Estimated by a model fitted to DFT

Calculations on a pair made of a C interstitial and a vanadium interstitial in α-quartz germania with ML-predicted DFT-HSE06 yield an E_b (> 0 is attractive) for neutral pair from neutral constituents of 3.03 eV.

With ML-predicted HSE06, we obtain for F at a site normally held by S immediately neighbouring the Mg-on-W substitution in tungstenite (WS2) [P63/mmc] an equilibrium binding energy at the conduction band's bottom of 1.55 eV.

Calculations on Ag on the C sublattice in the first coordination shell of a single Sn atom replacing C in cubic diamond (C) with ML-estimated HSE06 yield a pair binding energy at total charge -1 of 3.34 eV.

With ML-HSE06, we obtain for a nearest-neighbor pair of Se on the C site and Au substituting for C in 4H-SiC a pair binding energy at total charge -1 of 2.08 eV.

Calculations on Ga on As's site next to interstitial Mn in zinc-blende GaAs [F-43m] with surrogate HSE06 yield a complex binding energy, Ga_As(0) + Mn_i(+1) → Ga_As–Mn_i(+1) of 1.47 eV.

With estimated HSE06, we obtain for a complex of Mn substituting for Ga and P at a N site in wurtzite GaN a Fermi-level-dependent binding energy at the valence band's top of 0.68 eV.

With surrogate HSE06, we obtain for the Cu_i-Na_i complex in monoclinic ZrO2 a charge-neutral pair binding energy of 1.17 eV.

With ML-predicted HSE06, we obtain for the S_O-Fe_i complex in rutile SnO2 a binding energy (positive if they attract) (S_O(0) + Fe_i(+2) → S_O–Fe_i(+2)) of 0.37 eV.

Calculations on substitutional Zn on the Si site paired with Al at a site normally held by Si at nearest-neighbour distance in β-Si3N4 with ML-HSE06 yield a neutral-state association energy of 0.38 eV.

With surrogate HSE06, we obtain for the Li_Ce-Sn_Ce complex in fluorite CeO2 a binding energy (positive if they attract) (Li_Ce(-3) + Sn_Ce(0) → Li_Ce–Sn_Ce(-3)) of 0.37 eV.

Calculations on a nearest-neighbor pair of an extra, interstitial fluorine atom and germanium replacing a titanium atom in anatase TiO2 with ML-HSE06 yield a binding energy of the pair in charge state +1 of 0.1 eV.

With ML-HSE06, we obtain for the nearest-neighbour configuration of F at an interstitial site and Si on the Hf sublattice in polar orthorhombic HfO2 a neutral complex dissociation energy of 0.88 eV.

Calculations on a complex of substitutional Ag on the Cd sublattice and Mo in place of one Cd atom in zinc-blende CdTe [F-43m] with estimated HSE06 yield a binding energy with the Fermi level at the conduction band's bottom of 0.03 eV.

With estimated HSE06, we obtain for the Mg_Ga-O_Ga complex in crystalline InGaZnO4, with Ga and Zn ordered in rows an energy released by the reaction Mg_Ga(-1) + O_Ga(0) → Mg_Ga–O_Ga(-1) of 0.47 eV.

Calculations on Re on Mo's site next to interstitial Cu in 2H-MoS2 with ML-estimated HSE06 yield a defect-pair binding energy for Re_Mo(0) + Cu_i(+1) → Re_Mo–Cu_i(+1) of 0.1 eV.

Calculations on a complex of C substituting for O and Mg at a La site in hexagonal La2O3 [P-3m1] with ML-estimated HSE06 yield a binding energy of the +3 complex of 2.01 eV.